{"compound": "Ta2O5(100) with an AgMg(110) overlayer", "method": "ML-r2SCAN+rVV10 with HSE06 band edges", "φ_Bn [eV]": 0.46}
{"compound": "hexagonal NaO(10-10) on a cubic CeO2(110) substrate", "method": "ML-r2SCAN+rVV10 with HSE06 band edges", "valence-band edge of NaO above that of CeO2 [eV]": 0.75}
{"compound": "Ni2ZrO4", "space_group": "Pnma", "system": "Mn on Ni's site", "method": "ML-r2SCAN with HSE06 band edges", "remark": "further charges may be stable", "(0/+) level relative to the valence band maximum [eV]": 2.01}
{"compound": "Na4Ni7(PO4)6", "space_group": "Cm", "system": "at 300 kelvin", "method": "ML-r²SCAN", "k_L (no isotope scattering) [W/(m·K)]": 1.71}
{"compound": "La3Ta on amorphous ZrO2", "method": "ML-r²SCAN", "remark": "a learned potential made the glass; this method failed a lab check", "gate electrode EWF [eV]": 3.58}
{"compound": "TiSnTe3", "space_group": "Pnma", "method": "ML-r2SCAN+rVV10", "rigidity modulus [GPa]": 14.0}
{"compound": "Ba2Fe2GeO7", "space_group": "Cc", "method": "ML-r2SCAN+U", "E_form [eV atom⁻¹]": -2.34}
{"compound": "magnesium rhodium bismuth silicide (Mg4RhBiSi2)", "space_group": "P-6m2", "method": "ML-r²SCAN", "plasma energy [eV]": 5.05}
{"compound": "junction between AlSb0.0625As0.9375 and In0.0625Al0.3125Ga0.625As on a (001) InP substrate", "method": "ML-HSE06+SOC", "remark": "this method failed a lab check", "valence-band edge of AlAs0.9375Sb0.0625 above that of In0.0625Al0.3125Ga0.625As [eV]": -0.30}
{"compound": "cobalt rhodium germanide (CoRh2Ge4)", "space_group": "C2/m", "system": "(010) surface", "method": "an ML model of the study of adsorption in HSE06+D4 (starting from r2SCAN's structures)", "adsorption energy of hydrogen from HSE06 with the D4 dispersion correction [eV]": -0.42}
{"compound": "lithium indium vanadium oxide (Li3InV2O8)", "space_group": "R3", "method": "ML-r²SCAN", "electronic dielectric constant": 3.45}
{"compound": "niobium molybdenum boride (Nb2MoB2)", "space_group": "P4/mnc", "method": "ML-r²SCAN", "rigidity modulus [GPa]": 189}
{"compound": "amorphous P2Ti2O9 on a Ge substrate", "method": "ML-r2SCAN with hybrid band edges", "remark": "a learned potential made the glass; this method failed a lab check", "conduction-band edge of P2Ti2O9 above that of Ge [eV]": 1.72}
{"compound": "BaAl2C2", "space_group": "P-3m1", "method": "ML-r²SCAN", "estimated energy gap [eV]": 0.16}
{"compound": "Ti-Ta-Mo compound TiTa6Mo5", "space_group": "Cmmm", "method": "ML-r²SCAN", "E_form [eV atom⁻¹]": -0.13}
{"compound": "amorphous Si0.8B0.17Ge0.03O1.915", "method": "ML-r2SCAN with HSE06's shift", "remark": "a learned potential made the glass; this method failed a lab check", "estimated Tauc bandgap E_g [eV]": 7.35}
{"compound": "La-Ga compound LaGa3", "space_group": "R-3m", "method": "ML-r²SCAN", "estimated energy gap [eV]": 0.00}
{"compound": "CaFe2O4-type CaCo2O4", "system": "carbon incorporated on the oxygen sublattice (C(O))", "method": "ML-HSE", "remark": "further charges may be stable", "acceptor ionization energy (-/0) [eV]": 2.39}
{"compound": "BaTl4Ti4O15", "space_group": "P-3c1", "method": "ML-r²SCAN", "static dielectric constant": 80}
{"compound": "Ca-Ni-Zn compound CaNiZn", "space_group": "P-62m", "method": "ML-r2SCAN+rVV10", "rigidity modulus [GPa]": 30.0}
{"compound": "CdSb4Se7", "space_group": "P-1", "method": "ML-r2SCAN+rVV10", "estimated energy gap [eV]": 0.94}
{"compound": "copper cobalt aluminum oxide (Cu2CoAlO4)", "space_group": "P21/m", "method": "ML-r2SCAN+U", "m_h* [mₑ]": 3.07}
{"compound": "Ac4N2Te2S", "space_group": "C2/m", "method": "ML-r2SCAN+rVV10", "m_e* [mₑ]": 0.59}
{"compound": "amorphous Lu0.68Hf0.14W0.1Ti0.08O1.76", "method": "ML-r2SCAN+rVV10", "remark": "a learned potential made the glass", "formation energy [eV atom⁻¹]": -3.54}
{"compound": "cesium gold oxide (CsAuO)", "space_group": "I4/mmm", "system": "at 300 kelvin", "method": "ML-r2SCAN+rVV10", "k_L (no isotope scattering) [W/(m·K)]": 1.56}
{"compound": "ordered SiTeSe0.5S0.5", "space_group": "C2", "method": "ML-r2SCAN+rVV10", "E_form [eV atom⁻¹]": -0.32}
{"compound": "cadmium orthoborate (Cd3(BO3)2)", "space_group": "Pnnm", "method": "ML-r2SCAN+U", "average linear thermal expansivity at T = 300 K [ppm/°C]": 8.6}
{"compound": "YGeO3", "space_group": "P21/c", "method": "ML-r²SCAN", "average linear thermal expansivity at T = 300 K [ppm/°C]": 6.2}
{"compound": "BaZr0.25Ti0.75O3/BiAlO3 on YScO3(001)", "method": "an ML model of a dielectric-dependent hybrid+SOC", "remark": "this method failed a lab check", "valence-band edge of BaZr0.25Ti0.75O3 above that of BiAlO3 [eV]": -0.65}
{"compound": "GeSi2As3", "space_group": "C2/m", "system": "Bi on As's site", "method": "ML-r2SCAN+rVV10 with HSE06 band edges", "remark": "further charges may be stable", "acceptor ionization energy (-/0) [eV]": 1.17}
{"compound": "SrBi2Nb2O9", "space_group": "Cmc21", "system": "(100) surface", "method": "an ML model of the study of adsorption in HSE06+D4 (starting from r2SCAN's structures)", "ΔE_ads(OH) at the HSE06-D4 level [eV]": 1.56}
{"compound": "Np3Te2PSe4", "space_group": "P-3m1", "method": "ML-G0W0 with spin-orbit coupling", "estimated energy gap [eV]": 0.55}